Output of a DFT surrogate for known or invented materials (not calculations)

## AgZn3InS5 in Pnma, (201) surface
ML-r2SCAN+rVV10 results
VBM depth below vacuum: 5.98 eV

## triclinic CeVZn₁₂Ni₃O₁₈ in P-1, No. 2
ML-hybrid DFT (HSE06) results
optical permittivity ε_opt: 4.45

## Ba2TiSn2Mo4O20 in P-1
ML-DFT (r2SCAN) results
predicted energy band gap: 3.36 eV

## hexagonal Cs₃Er₂I₉ in P6₃/mmc, No. 194
ML-r2SCAN+rVV10 results
hole mass: 1.19 m0

## hexagonal Ca₃AgGa₃Si₂ in P-62m, No. 189
ML-DFT (r2SCAN) results
predicted energy band gap: 0.00 eV

## hexagonal Mg₂Al in P-62m, No. 189, (20-21) surface plane
ML-DFT (r2SCAN) results
H adsorption energy (r2SCAN): -0.35 eV

## orthorhombic MgPdGa in Amm2, No. 38
ML-DFT (r2SCAN) results
plasma frequency: 4.48 eV

## amorphous 85B₂O₃-15La₂O₃ (mol%)
ML-r2SCAN+rVV10 results
remark: a learned potential made the glass
Young's modulus: 52.8 GPa